# Predictions of a model fitted to DFT for known or invented materials (not simulated directly)

orthorhombic barium orthosilicate (Ba<sub>2</sub>SiO<sub>4</sub>) in Pbam by ML-GW (G0W0@r²SCAN) -> estimated E<sub>g</sub> 5.1 eV
Ta(110) [Im-3m] contact to LaCuO<sub>2</sub>(01-12) [R-3m] by ML-r²SCAN+rVV10 with HSE06 band edges (remark: this method failed a lab check) -> n-SBH 1.2 eV